Machine-learning estimates, not calculations

Ca(111)/4H-structured SiC(11−20) | ML-r²SCAN+rVV10 (remark: this method failed its lab check) | reversible work per unit area to separate the interface into two free surfaces 2.47 J/m2
CsCl-type YbIn(100) grown on tetragonal FeNi(101) | ML-r²SCAN+rVV10 | work per unit area to separate the interface into two free surfaces 2.63 J/m2
La(001) on Sr-ended SrHfO3(101) (orthorhombic perovskite structure) | ML-r²SCAN+rVV10 (remark: this method failed a lab check: a work of adhesion's change between two substrates) | reversible work per unit area to separate the interface into two free surfaces 1.14 J/m2
cubic TbHg(110) grown on γ′-Cu3Al(100) | ML-r²SCAN+rVV10 | work per unit area to separate the interface into two free surfaces 2.49 J/m2
cubic PdCu3(110) grown on cubic LuRh2(110) | ML-r²SCAN+rVV10 | work per unit area to separate the interface into two free surfaces 4.11 J/m2
Sr(001)/Y2Si2O7(110) | ML-r²SCAN+rVV10 (remark: this method failed a lab check: a work of adhesion's change between two substrates) | reversible work per unit area to separate the interface into two free surfaces 0.82 J/m2
Cmcm YSi(010) on I4/m Zr5Te4(100) | ML-r²SCAN+rVV10 | work per unit area to separate the interface into two free surfaces 0.83 J/m2
monoclinic CoGe(001) grown on CsCl-type TlCl(110) | ML-r²SCAN+rVV10 (remark: this method failed a lab check: work of separation) | work per unit area to separate the interface into two free surfaces 1.22 J/m2
orthorhombic Pt2Ge3(201) grown on tetragonal Nb5Se4(100) | ML-r²SCAN+rVV10 | work per unit area to separate the interface into two free surfaces 1.46 J/m2
TiAl(101)/WC-ended W2C(110) | ML-r²SCAN+rVV10 (remark: this method has passed no lab check, and failed one on pairs that react) | reversible work per unit area to separate the interface into two free surfaces 4.12 J/m2
Pa-3 RuTe2(100) on Fm-3m KCl(110) | ML-r²SCAN+rVV10 | work per unit area to separate the interface into two free surfaces 0.23 J/m2
orthorhombic V3B4(001) grown on L10 MnPt(101) | ML-r²SCAN+rVV10 | work per unit area to separate the interface into two free surfaces 4.24 J/m2
hexagonal AlN(0001)B grown on hexagonal MoTe2(0001) | ML-r²SCAN+rVV10 | work per unit area to separate the interface into two free surfaces 0.55 J/m2
hexagonal Sm(0001) grown on ε-ZnO2H2(010) | ML-r²SCAN+rVV10 (remark: this method failed a lab check: work of separation) | work per unit area to separate the interface into two free surfaces 2.11 J/m2
α-Pt2Si(101) grown on fcc Rh(111) | ML-r²SCAN+rVV10 | work per unit area to separate the interface into two free surfaces 3.44 J/m2
tetragonal TiGa3(112) grown on tetragonal CaO2(001) | ML-r²SCAN+rVV10 (remark: this method failed a lab check: work of separation) | work per unit area to separate the interface into two free surfaces 4.7 J/m2
tetragonal TiAl3(001) grown on α-Ti3AlC2(0001) | ML-r²SCAN+rVV10 | work per unit area to separate the interface into two free surfaces 4.45 J/m2
orthorhombic V6Si5(110) grown on CrB-type TaB(010) | ML-r²SCAN+rVV10 | work per unit area to separate the interface into two free surfaces 5.28 J/m2
F-43m SiC(100) on F-43m ScPdSb(110) | ML-r²SCAN+rVV10 | work per unit area to separate the interface into two free surfaces 3.51 J/m2
orthorhombic NiSi(111) grown on tetragonal CsAuCl3(112) | ML-r²SCAN+rVV10 (remark: this method failed a lab check: work of separation) | work per unit area to separate the interface into two free surfaces 1.66 J/m2
hexagonal LiPd(10-10) grown on tetragonal PbTiO3(100) | ML-r²SCAN+rVV10 (remark: this method failed a lab check: work of separation) | work per unit area to separate the interface into two free surfaces 2.05 J/m2
Pm-3m ThRh3(111) on P42/mnm MoO2(101) | ML-r²SCAN+rVV10 | work per unit area to separate the interface into two free surfaces 2.79 J/m2
tetragonal LuVO4(100) grown on trigonal MgI2(0001) | ML-r²SCAN+rVV10 | work per unit area to separate the interface into two free surfaces 0.26 J/m2
cubic C(111) grown on trigonal B2O3(01-11) | ML-r²SCAN+rVV10 | work per unit area to separate the interface into two free surfaces 1.02 J/m2
MAX-phase Ti2GaN(0001) grown on rhombohedral CaSnF6(11-20) | ML-r²SCAN+rVV10 (remark: this method failed a lab check: work of separation) | work per unit area to separate the interface into two free surfaces 3.21 J/m2
rock-salt KF(100) grown on half-Heusler NbFeSb(100) | ML-r²SCAN+rVV10 | work per unit area to separate the interface into two free surfaces 0.57 J/m2
Ca(001) on TiSi(210) (FeB structure) | ML-r²SCAN+rVV10 (remark: this method has passed no lab check, and failed one on pairs that react) | reversible work per unit area to separate the interface into two free surfaces 1.78 J/m2
Cu(111)/SnO2(110) | ML-r²SCAN+rVV10 (remark: this method failed a lab check: a work of adhesion's change between two substrates) | reversible work per unit area to separate the interface into two free surfaces 1.73 J/m2
cubic Ta3Al2C(110) grown on orthorhombic CaAg(001) | ML-r²SCAN+rVV10 | work per unit area to separate the interface into two free surfaces 2.21 J/m2
cubic ThN(100) grown on cubic Ba3SnO(100) | ML-r²SCAN+rVV10 | work per unit area to separate the interface into two free surfaces 1.25 J/m2
cubic SrPd2(100) grown on cubic ZnAl2O4(110) | ML-r²SCAN+rVV10 (remark: this method failed a lab check: work of separation) | work per unit area to separate the interface into two free surfaces 1.48 J/m2
hexagonal SrAg5(0001) grown on rhombohedral Bi3Se4(0001) | ML-r²SCAN+rVV10 | work per unit area to separate the interface into two free surfaces 1.12 J/m2